Throughout this document, values are a machine-learned model's estimates of what the named functional would produce, not calculations or measurements. Some random noise has been added.

We report the ML-HSE06 binding energy (positive if they attract) (between neutral defects) for a vacancy of O next to a vacancy of O in wurtzite BeO (P63mc) as -1.35 eV.
Within ML-HSE06, the binding energy (neutral pair from neutral constituents, positive = bound) for tin incorporated on the indium sublattice neighboring tellurium incorporated on the oxygen sublattice in bixbyite indium(III) oxide comes to -0.70 eV.
Method: ML-r2SCAN+rVV10; property: film-substrate work of separation (including relaxation, with the impurity remaining on the surface where it is more stable); structure: the Cr(110)-on-VC(110) interface carrying 2.8 titanium atoms per square nanometre (remark: this method has passed no lab check, and failed one on pairs that react); value: 3.6 J m-2.
With ML-HSE06, the complex binding energy (positive if bound) for neutral defects for a nearest-neighbor B_Ge–Cr_i pair in zinc blende SiGe (chemically ordered alloy) is 1.1 eV.
Evaluating the best-site segregation energy (interface minus semiconductor interior) for interstitial nitrogen sitting between the LaSn3 film and the Si(001) surface (remark: an idealized interface) with ML-r2SCAN gives -2.5 eV.
The interface segregation energy (referenced to the dopant inside the semiconductor, negative if the best interface site attracts it) for hydrogen at an interstitial site at the buried interface of TaPt2-covered Si(001) (remark: an idealized interface), according to ML-r2SCAN, is -1.7 eV.
Result for an interface between TiO2 and Si(001) containing an extra vanadium atom between lattice sites (remark: an idealized interface; a learned potential made the glass), ML-r2SCAN level, segregation energy (final minus initial energy as the dopant leaves the semiconductor interior for the best interface site): about 0.04 eV.
Note that the ML-HSE06 binding energy of the complex (positive means attraction) for neutral pair from neutral constituents for the Mn<sub>N</sub>-V<sub>N</sub> complex in sinoite (disilicon dinitride oxide) is 2.2 eV.
The entry for Pd(111) bonded to VB(111) with carbon at 0.62 monolayer coverage in between (remark: not checked against measurements) records the ML-r2SCAN work of separation as 2.27 J m-2.
Going by ML-r2SCAN, the work of separation for a film of Os(0001) on Nb2O5(111) with chlorine at 7.9 atoms per nm² at the interface (remark: not checked against measurements) should be 0.00 J m-2.
We consider interstitial gold at the interface that Si(110) forms with Pd (remark: an idealized interface), for which the ML-r2SCAN segregation energy (best interface site versus semiconductor bulk, negative values favour pile-up) is -3.6 eV.
If ML-r2SCAN+rVV10 is used for Os(0001) on β-gallia-structured Ga2O3(100) with oxygen at a coverage of 0.12 ML between them (remark: this method failed a lab check: a work of adhesion's change between two substrates), the resulting relaxed work of separation (impurity left on the energetically preferred surface) is about 0.6 J m-2.
Turning to the Cu3Au(111)/MgO(001) interface with a sheet density of 1.4e15 hydrogen atoms per cm² (remark: this method failed a lab check: a work of adhesion's change between two substrates), the ML-r2SCAN+rVV10 work of separation after relaxation amounts to 0.3 J m-2.
With ML-HSE06, the binding energy (positive if they attract) (between neutral defects) for a pair made of a substitutional niobium impurity at the gallium site and a substitutional sulfur impurity at the oxygen site in beta-Ga2O3 (C2/m) is about -0.79 eV.
The segregation energy (minimum dopant energy over interface sites minus its energy within the semiconductor) for molybdenum at an interstitial site where Sn (white tin) meets Ge(111) (remark: an idealized interface), according to ML-r2SCAN, is -1.2 eV.
Estimated segregation energy (energy change on moving the dopant from inside the semiconductor to its most stable interface site) for the Mn_i defect at the interface of PtGe2 (CaCl2 type) on Si(001) (remark: an idealized interface) (ML-r2SCAN): about -1.2 eV.
The value we adopt for the ML-HSE06 total vacancy-dopant binding energy of the SnC2V cluster in diamond cubic Si (#227) (remark: all defects neutral) is 2.0 eV.
